These calculated values have been blurred a little, so none is exact

{"formula": "bulk hexagonal BN", "case": "nearest-neighbor pair of Si at a B site and a Mg atom occupying a B site", "xc": "approximate HSE06", "binding energy (positive if they attract) (Mg_B(-1) + Si_B(+1) → Mg_B–Si_B(0)) [eV]": 1.62}